These calculated values have been blurred a little, so none is exact

{"compound": "ordered Hf₀.₅Zr₀.₅O₂", "space_group": "#7", "system": "Mg_Hf-W_Hf pair, ordered alloy structure", "method": "approximate HSE06", "pair binding energy ((Mg_Hf–W_Hf)⁰ from Mg_Hf²⁻ + W_Hf²⁺, > 0 is attractive) [eV]": 0.91}